Neural-network predictions for materials that may not exist (not simulated directly):

Calculations on Rh₃Ni₂CoIn₂Sc₈ (R3̄m) with ML-r²SCAN yield a lowest plasma frequency of 2.71 eV.
With ML-r²SCAN, we obtain for Nb₃SiC (Cmcm) a lowest plasma frequency of 2.96 eV.